# Approximate values from a learned model for known or invented materials

CaLa6O20V4 [P-1, triclinic] was studied in ML-HSE06, where its static dielectric constant equals 16.2.
Si2WSe4S [P21/c, monoclinic] was studied in ML-r²SCAN and r²SCAN+rVV10, where its static dielectric constant equals 8.5.
PuScCsBr6 [P4/m, tetragonal] was studied in ML-r²SCAN+U+rVV10 and HSE06, where its static dielectric constant equals 7.6.
Within ML-r²SCAN+U, with HSE06's ε∞, Ga5Sc3O12 [Cm, monoclinic] is found to have a static dielectric constant of 12.7.
Within ML-r²SCAN, CaMgTi2O6 [P-1] is found to have a static dielectric constant of 14.2.
Bi2Mg2SrSb2P10 [Pc, monoclinic] was studied in ML-HSEsol, where its static dielectric constant equals 16.4.
Within ML-r²SCAN, CsClO4 [P3, trigonal] is found to have a static dielectric constant of 4.92.
Within ML-r²SCAN and r²SCAN+rVV10, NdRbS2 [P63/mmc, hexagonal] is found to have a static dielectric constant of 11.4.
Within ML-r²SCAN, BiAlNi2Hf2 [I-42d, tetragonal] is found to have a static dielectric constant of 25.5.
Within ML-HSE06, AlLuO3 [C2/m, monoclinic] is found to have a static dielectric constant of 11.3.
LuBr2F [C2/c, monoclinic] was studied in ML-r²SCAN, where its static dielectric constant equals 7.5.
Within ML-r²SCAN, AlLuCO [P63mc, hexagonal] is found to have a static dielectric constant of 17.4.
Sc7YO12 [Cmm2, orthorhombic] was studied in ML-r²SCAN+U, with HSE06's ε∞, where its static dielectric constant equals 17.5.
Within ML-HSE06+D3, SeSiAs [R3m, rhombohedral] is found to have a static dielectric constant of 9.2.
Hf3GeO8 [I-42m, tetragonal] was studied in ML-r²SCANh, where its static dielectric constant equals 22.9.
Within ML-r²SCAN+U and HSE06, BiCr2AcSe3O13 [P212121, orthorhombic] is found to have a static dielectric constant of 13.0.
FeSeF11 [Pm] was studied in ML-r²SCAN+U+rVV10 and HSE06, where its static dielectric constant equals 4.62.
VNbBa2S6 [C2/m, monoclinic] was studied in ML-r²SCAN, where its static dielectric constant equals 64.3.
Cs4YSb3Se8 [Immm] was studied in ML-r²SCAN, where its static dielectric constant equals 42.3.
Ba3B3SeS7 [Pmmm] was studied in ML-r²SCAN and r²SCAN+rVV10, where its static dielectric constant equals 8.9.
Mn6P2Te3 [Cmme, orthorhombic] was studied in ML-r²SCAN+rVV10 and HSE06, where its static dielectric constant equals 13.5.
Sn2MnSr2Se7 [P-1, triclinic] was studied in ML-r²SCAN+U and HSE06, where its static dielectric constant equals 13.3.
FeSb2O4 [Pnma, orthorhombic] was studied in ML-HSE06, where its static dielectric constant equals 15.6.
Within ML-r²SCAN+U and HSE06, V2S3 [C2/c] is found to have a static dielectric constant of 17.9.